Output of a DFT surrogate for possibly hypothetical materials (not first-principles results)

Compound  Space group  System  Functional  Remark  Result
CuZn(110) on HfGeO4(112) (scheelite structure)  -  -  ML-r²SCAN+rVV10  this method failed a lab check  work of separation 1.57 J/m²
Mg14Sc4Zn15Rh3  Cm  (010) surface  ML-r2SCAN  -  surface energy 1.12 J/m2